Calculated results with some random noise added

| compound | symmetry | system | theory | remark | result |
|---|---|---|---|---|---|
| wurtzite BeO | - | H(i) with charge -1 | approximate r2SCAN | - | migration barrier (within the (0 0 1) plane) 1.77 eV |
| zinc-blende BAs | - | interstitial Hf atom with charge 0 | approximate r2SCAN | - | migration barrier (in all three dimensions) 2.1 eV |
| bulk 2H-MoS2 | - | +1 state of Br in interstitial configuration | approximate r2SCAN | The test that the top is a first-order saddle didn't settle | activation energy for migration (within the (0 0 1) plane) 0.25 eV |
| ZnTe | F-43m | W interstitial [0], zinc-blende, unpaired electrons: 4 | approximate r2SCAN | The search reached its limit of time before it had tried every likely hop, so a lower path is likelier than usual | migration enthalpy (in all three dimensions) 0.24 eV |